Neural-network predictions for possibly hypothetical materials (not simulated directly):

When Mg2ZrGe2(001) surface (I4/mmm, no. 139) is calculated with ML-RPBE, the adsorption energy of H by RPBE is 0.2 eV.